Estimated by a model fitted to DFT

Within ML-estimated r2SCAN+rVV10, an InAs(110)/CuCl(110) stack is found to have a W_sep of 0.43 J m⁻².
Within ML-estimated r2SCAN+rVV10, a MoN(10-10)/LiF(100) stack (remark: this method failed a lab check: work of separation) is found to have a W_sep of 0.74 J m⁻².
Within ML-estimated r2SCAN+rVV10, Ca(111) in contact with ScN(001) (remark: this method failed its lab check) is found to have a W_sep of 0.96 J m⁻².
a ZnSiO3(100)/SrGeTeO6(0001) stack was studied in ML-estimated r2SCAN+rVV10, where its W_sep equals 1.94 J m⁻².